Surrogate-model predictions

| Formula | Symmetry | System | Functional | Remark | Result |
|---|---|---|---|---|---|
| beta-Ga2O3 | C2/m | defect pair of interstitial vanadium and S substituting for O | ML-predicted HSE | shallow levels aren't counted | (7+/5+) CTL above the VBM 0.57 eV |
| corundum (Al2O3) | - | vacant Al site with Cd occupying one Al site as its nearest neighbour | ML-HSE06 | shallow levels aren't counted | ε(-3/-4) above the valence band maximum 2.62 eV |